Learned estimates of DFT results for possibly hypothetical materials:

With ML-r2SCAN+rVV10 with HSE06 band edges, we obtain for a BaSrTi2O6(100) [perovskite (110)]/TiS2(0001) heterostructure, coincidence cell 2 a valence band offset (BaSrTi2O6 relative to TiS2) of -1.09 eV. Calculations on I-42d AgAlSe2(101) on P-43m Cu3TaS4(110), fit 2 with ML-r2SCAN+rVV10 with HSE06 band edges yield a valence band offset (AgAlSe2 relative to Cu3TaS4) of -0.05 eV.